Estimates, from a fitted model

# ML-estimated Debye temperature θ_D [kelvin]; ML-estimated melting point [K]; ML-estimated modulus of rigidity [GPa]
Hf2NiTe4, 190, 1522, 27
CdAlBiGe, 180, 718, 21
Ce2PdSi8, 389, 1496, 57
BaCu2PbSe4 [#40], 192, 1023, 19
Ca2MnGe3 [#191], 326, 1358, 42
LuNi5N2, 366, 1562, 72
SmInO2, 282, 1586, 39
V0.58CW0.42, 643, 2697, 200